Calculated results with some random noise added

cubic diamond (C), hydrogen–nitrogen complex (H<sub>i</sub>–N<sub>C</sub>) by approximate hybrid DFT (HSE06) -> pair binding energy for Fermi energy at the conduction band edge (energy cost of separating the pair) 1.79 eV
wurtzite GaN (P63mc), Mg on Ga's site next to interstitial F by approximate hybrid DFT (HSE06) (remark: Mg_Ga–F_i can rearrange into a lower defect; F_i can rearrange into a lower defect) -> pair binding energy for Mg<sub>Ga</sub><sup>-1</sup> + F<sub>i</sub><sup>0</sup> ⇌ (Mg<sub>Ga</sub>-F<sub>i</sub>)<sup>-1</sup> (energy cost of separating the pair) 0.78 eV